Rough figures, taken from calculations and perturbed at random

{"compound": "monoclinic HfO2", "system": "Ba on Hf's site next to interstitial H", "method": "approximate HSE06", "remark": "the host may rearrange around Ba_Hf–H_i(+1); the host may rearrange around Ba_Hf(+1); a lower state of Ba_Hf(+1) may be missing", "binding energy (positive if they attract) (Fermi level at the host's own trapped hole's level) [eV]": -0.01}
{"compound": "θ-Al2O3", "system": "Ga on Al's site next to a vacancy of O", "method": "approximate HSE06", "binding energy (positive if they attract) (Fermi level at the conduction band's bottom) [eV]": 1.56}
{"compound": "wurtzite GaN", "space_group": "P63mc", "system": "Cd_Ga-Zn_Ga pair", "method": "approximate HSE06", "fixed-charge binding energy for Cd_Ga(0) + Zn_Ga(-1) → Cd_Ga–Zn_Ga(-1) [eV]": 0.52}
{"compound": "4H-SiC", "space_group": "P63mc", "system": "Al on Si's site next to vanadium (V, which isn't a vacancy) on Si's site", "method": "approximate HSE06 hybrid DFT", "Eb (energy cost of separating the pair) for Al_{Si}⁻ + vanadium_{Si}⁺ → (Al_{Si}-vanadium_{Si})⁰ [eV]": 0.76}